Estimates, from a fitted model

# ML-estimated bandgap [eV]; ML-estimated linear thermal expansion coefficient [10⁻⁶ K⁻¹]
Cr₂KNdO₈: 2.5, 14.5
Sr₁.₆₅Ca₀.₃₅ZnWO₆: 3.6, 11.0
GeMg₂S₄: 3.2, 11.7
Cu₁.₉Ag₀.₁PtBaSe₄: 1.1, 12.7
Cd0.97Ba0.03Te: 1.6, 5.2
InPSSe₃ (#1): 2.5, 11.5
Br₃CoH: 3.3, 25.4
Cs3TbI6: 3.9, 35.4